ML estimates (not simulated directly).

[ML-r2SCAN, against HSE06's band edges] YGaO3 (Pnma), interstitial Cu: trap depth of the deepest defect level, relative to the nearest band edge = 1.95 eV
[ML-r2SCAN+rVV10, against HSE06's band edges] Cs2CdZn5O7 (No. 31), Au-on-Zn substitution (AuZn): trap depth of the deepest defect level, relative to the nearest band edge = 1.04 eV
[ML-r2SCAN+rVV10, against HSE06's band edges] Ca3B2P4 (No. 15), interstitial Br (Br_i): trap depth of the deepest defect level, relative to the nearest band edge = 0.62 eV
[ML-r2SCAN+rVV10, against HSE06's band edges] Ca3Al2N4 (No. 52), interstitial H (H_i): trap depth of the deepest defect level, relative to the nearest band edge = 1.17 eV